Machine-learning estimates, not calculations

Q: What does ML-predicted hybrid DFT (HSE06) give for Mo on Hf's site next to Y on Hf's site in monoclinic HfO2 (space group P21/c) (remark: shallow levels aren't counted)?
A: The (0/−) CTL below the CBM is 2.21 eV.